Source of all values: a machine-learned model estimating the named method's output, not calculations or measurements. Some random noise has been added.

The surrogate r2SCAN functional places the interfacial dopant segregation energy for the Yb/SiGe(110) heterointerface hosting Sb on the Si sublattice (remark: an idealized interface) at -1.4 eV.
Entry for a complex of the O_i defect and one Mo atom in an interstitial position at nearest-neighbour separation in CeO2: surrogate HSE06 association energy (energy released on pairing, with all species neutral) = 2.51 eV.
Based on surrogate HSE06, the neutral-pair binding energy for a complex of W at a site normally held by Ge and Be occupying one Si site at nearest-neighbour separation in SiGe (F-43m) is estimated at 0.5 eV.
For YAs on Si(001) with Se on the Si sublattice at the interface (remark: an idealized interface), the surrogate r2SCAN best-site segregation energy (interface minus semiconductor interior) is about -2.8 eV.
The short answer is that the surrogate r2SCAN work of separation for Mo(110) on ζ-Fe2N-type Mo2C(101) with S at a dose of 4.7e14 cm^-2 where the two meet (remark: not checked against measurements) is 1.6 J/m².
This section concerns the Ta(110)/Ti-ended Mn5Si3-type Ti5Si3(0001) interface with Cr at a dose of 4.2e14 cm^-2 (remark: not checked against measurements), whose relaxed work of adhesion in surrogate r2SCAN is about 3.6 J/m2.
Estimated binding energy (drop in energy from two distant neutral defects to one neutral pair) for a defect pair in bulk hexagonal BN with Pt at a site normally held by B next to Nb at an interstitial site (surrogate HSE06): about 3.35 eV.
The surrogate HSE06 value of the binding energy (separated minus paired, all defects neutral) for a single O vacancy in GeO2 (P42/mnm) after capturing a single Cl interstitial is 7.9 eV.
In the case of Re(0001) in contact with CrB-type VB(111) across an interface containing 1.0e15 S atoms per square centimetre (remark: this method has passed no lab check, and failed one on pairs that react), the interfacial work of separation (both surfaces relaxed, impurity retained by the one that binds it more strongly) from surrogate r2SCAN+rVV10 is about 1.4 J/m2.
For the PtGe/Si(111) heterointerface hosting N on the Si sublattice (remark: an idealized interface), the interface segregation energy (referenced to the dopant inside the semiconductor, negative if the best interface site attracts it) at the surrogate r2SCAN level of theory is -1.77 eV.
The relaxed interfacial work of separation that surrogate r2SCAN+rVV10 assigns to the Nb(110)-on-Ti-ended 211 MAX-type Ti2AlN(0001) interface carrying C at a coverage of 1/3 ML (remark: this method has passed no lab check, and failed one on pairs that react) is 5.53 J/m².
The surrogate HSE06 functional places the neutral complex binding energy for Sb substituting for Ca paired with one Te atom in place of a host F atom at nearest-neighbour distance in CaF2 (Fm-3m) at about 5.3 eV.
The surrogate HSE06 functional places the binding energy (separated minus paired, all defects neutral) for Nb occupying one Si site adjacent to Cd occupying one Si site in Si (Fd-3m) at about 1.6 eV.
We report the surrogate r2SCAN bulk-to-interface segregation energy for F at an interstitial site at the Ge(110) face beneath a layer of VSi2 (remark: an idealized interface) as about -1.2 eV.
The entry for the Al_i defect as a nearest neighbour of the S vacancy in bulk 2H-MoS2 (remark: all defects neutral) records the surrogate HSE06 pairwise binding energy as about 1.58 eV.
Surrogate HSE06 puts the interstitial trapping energy for a vacancy whose nearest neighbours include four N in Si (Fd-3m) with Au at an interstitial site attached (remark: all defects neutral) at 1.8 eV.
Turning to Cr at an interstitial site at the interface that SiGe(001) forms with Ni3Ge (remark: an idealized interface), the surrogate r2SCAN segregation energy (energy change on moving the dopant from inside the semiconductor to its most stable interface site) amounts to about -1.49 eV.
The defect-pair binding energy obtained with surrogate HSE06 for the Co interstitial paired with interstitial Zr at nearest-neighbour distance in In0.5Ga0.5As, with In and Ga in alternate (001) planes (the real alloy is mostly random) (remark: all defects neutral) is 1.2 eV.
